Machine-learning estimates, not calculations

Q: What does ML-r2SCAN+rVV10 give for a cubic Li2Te(111)/orthorhombic Sb2S3(100) junction?
A: The work of separation is 0.31 J/m².

Task: estimate the ML-r2SCAN+rVV10 result for a cubic NiSi2(110)/orthorhombic FeAl6(001) junction.
Answer: work of separation 1.89 J/m²